These notes report only estimates from a machine-learned model of what the named methods would give, not calculations or measurements. Some random noise has been added.

The predicted pair binding energy (neutral charge states, negative if unbound) for the Zr-on-Si substitution paired with P occupying one Si site at nearest-neighbour distance in SiGe (F-43m), using ML-HSE06, is about 0.3 eV.
Within ML-HSE06, the interstitial binding energy (relative to the existing neutral cluster and a distant neutral interstitial, positive if bound) for interstitial Pt added to a single SbV defect in silicon comes to 3.80 eV.
For the defect binding energy (pair and separate parts all uncharged, positive means bound) for one N atom in place of a host As atom as a nearest neighbour of Zr on the Ga sublattice in zinc-blende GaAs, the ML-HSE06 value is about 1.4 eV.
Result for Li at an interstitial site in the interfacial region of Hf3Ge2/Si(001) (remark: an idealized interface), ML-r2SCAN level, segregation energy: about -0.16 eV.
Based on ML-r2SCAN+rVV10, the impurity-modified work of separation for Pt-ended PtCoO2(0001) (delafossite structure) coated with Co(0001), with 1/3 ML of F at the boundary (remark: this method has passed no lab check, and failed one on pairs that react) is estimated at 2.4 J/m2.
